Surrogate-model predictions

Q: What does ML-predicted HSE06 give for substitutional Cl on the O site and La at a site normally held by Sn side by side in cassiterite (SnO2)?
A: The pair binding energy for a Fermi level at the valence band's top is 0.72 eV.

Q: What does ML-estimated HSE06 give for a vacancy on the O sublattice with the P-on-Hf substitution as its nearest neighbour in Hf0.5Zr0.5O2 in hafnia's polar orthorhombic form, with Hf and Zr in alternate (001) planes?
A: The binding energy for P_Hf(+1) + v_O(0) → P_Hf–v_O(+1) is 1.07 eV.